Estimates, from a fitted model

ML-estimated band-gap energy [eV]
Eu2Si0.22Ge0.78O5 is 3.26
Cs3P3Rh2Se12 is 1.45
CaZr0.9999Bi0.0001O3 is 5.69
Ag6PSe5Cl is 1.59
Li8N2O is 2.81
Lu0.87Pr0.13PO4 is 8.33
Mg0.8Cd0.2GeO3 is 5.02
Hg0.5Cd0.5Se2 is 1.36
Lu0.25Pr0.75VO4 is 3.34
Ag3SBr0.59I0.41 is 1.03
Tl4Bi1.92Sb0.08S5 is 1.31
Ca3Sb2(PS4)4 is 2.61
SnSe0.5S0.5 is 0.96
SbGa2S4 is 2.26
PB3O6 is 6.87
TlTaSe2.94O0.06 is 0.54
AlSb0.9887Te0.0113 is 1.69
BiAgO2 is 2.15
Al0.1Ga1.9SiPbSe6 is 2.20
Tl0.25CdInSbTe0.75 is 0.43
BaCoSeO (P6_3mc, no. 186) is 1.33
Ga3SiAg3Te8 is 1.25
Eu2FeAs2C2O4 is 1.70
Ba3Ca2Zr2N6 is 1.86